Output of a DFT surrogate for materials that may not exist (not simulated directly)

ML-hybrid DFT (HSE06) run on monoclinic BaBi2HfO6 (barium bismuth hafnium oxide) (P2_1/c, #14) finished: predicted band gap = 3.75 eV
ML-r2SCAN+rVV10 run on tetragonal SrSnTe2 (strontium tin telluride) (P4/mmm, #123) finished: energy of formation = -1.12 eV/atom